{"formula": "MnAlSi2", "sg": "Pnma", "xc": "ML-r²SCAN", "K0 [GPa]": 149}
{"formula": "Cs2AgCu(SCN)5", "sg": "Pmn21", "xc": "ML-r²SCAN", "K0 [GPa]": 12}
{"formula": "AgBiOF2", "sg": "Cmcm", "xc": "ML-r²SCAN", "K0 [GPa]": 73}
{"formula": "bismuth chloride (BiCl3)", "sg": "P-31m", "xc": "ML-r2SCAN+rVV10", "K0 [GPa]": 14}
{"formula": "AgMgAlS3", "sg": "Cc", "xc": "ML-r2SCAN+rVV10", "K0 [GPa]": 66}
{"formula": "Pt3Ni2Al", "sg": "Fd-3m", "xc": "ML-r²SCAN", "K0 [GPa]": 225}
{"formula": "Y5Sc5P8O2", "sg": "P-1", "xc": "ML-r²SCAN", "K0 [GPa]": 99}
{"formula": "SrY2Ir", "sg": "R3m", "xc": "ML-r²SCAN", "K0 [GPa]": 34}